Surrogate-model predictions for real and hypothetical materials (not simulated directly):

With ML-HSE06, we obtain for Se on As's site in GaAs (F-43m) (remark: further charges may be stable) a transition level above valence band (+1/0) of 1.36 eV.
With ML-HSE06 with spin-orbit coupling where it matters, over all directions, we obtain for BaBeTeSe (P1) an electron effective mass of 0.54 m_e.